Surrogate-model predictions

* MgAu(110) on CuAl$_2$(211): surrogate r²SCAN+rVV10 interfacial work of separation 2.02 J/m²
* ThRh$_3$(111) on BaAgSb(0001): surrogate r²SCAN+rVV10 (remark: this method failed a lab check: work of separation) interfacial work of separation 0.91 J/m²